ML-r²SCAN+rVV10 gives CaGeN2 (I-42d) (temperature: 300) a r2SCAN-BTE orientationally averaged lattice thermal conductivity at 300 K in the isotopically pure limit of 7.5 W m-1 K-1.

ML-r²SCAN+U predicts that SnWO4 (I-4) (at 300 K) has a κ<sub>lat</sub> without phonon-isotope scattering of 0.98 W m-1 K-1.

ML-r²SCAN+rVV10 predicts that Sr3CdB8S16 (P222) has a r2SCAN-BTE orientationally averaged lattice thermal conductivity at 300 K in the isotopically pure limit of 1.48 W m-1 K-1.

ML-r²SCAN+rVV10 predicts that Al<sub>2</sub>Te<sub>3</sub> (Imm2, No. 44) (absolute temperature 300 K) has a κ<sub>lat</sub> without phonon-isotope scattering of 5.5 W m-1 K-1.

ML-r2SCAN predicts that FrSeO<sub>2</sub>F (P2<sub>1</sub>/m, No. 11) (absolute temperature 300 K) has a κ<sub>lat</sub> without phonon-isotope scattering of 0.72 W m-1 K-1.

ML-r2SCAN predicts that CuYSeS (P3m1, No. 156) (absolute temperature 300 K) has a κ<sub>lat</sub> without phonon-isotope scattering of 3.21 W m-1 K-1.

ML-r²SCAN+U gives FeNi<sub>19</sub>O<sub>20</sub> (P-1, No. 2) (absolute temperature 300 K) a κ<sub>lat</sub> without phonon-isotope scattering of 20.2 W m-1 K-1.

ML-r2SCAN gives Gd<sub>2</sub>O<sub>4</sub> (C2/m, No. 12) (absolute temperature 300 K) a κ<sub>lat</sub> without phonon-isotope scattering of 12.9 W m-1 K-1.